According to ML-r2SCAN, a Pt3Si contact on cadmium sulfide (0001) has an interface energy of 0.92 J/m². According to ML-r2SCAN, CaMg3Ga6Ir2O16 [R-3m] has a bulk modulus of 177 GPa. At the ML-r2SCAN+rVV10 level, amorphous Hf59Ta32Sb9 oxide (remark: a learned potential made the glass) shows a density of 8.53 g/cm³. According to ML-r2SCAN+rVV10, the Y2HgS4 (100) surface [P4/m, no. 83] has a surface energy of 0.67 J/m². According to ML-r2SCAN, Zr3Sc5SnRh [I4/mcm, no. 140] has a plasma frequency of 2.16 eV. At the ML-HSE06 level, Fr2Sb3 [Fmmm, no. 69] shows an electronic permittivity of 6.61. At the ML-r2SCAN and PBEsol+U level, Ba6Pd8S15 [I4/m, no. 87] shows a static dielectric constant of 20.3. At the ML-r2SCAN level, silicon aluminum oxynitride glass (Al/(Si+Al) = 0.46, N/(N+O) = 0.22) (remark: a learned potential made the glass) shows a formation energy of -2.53 eV/atom.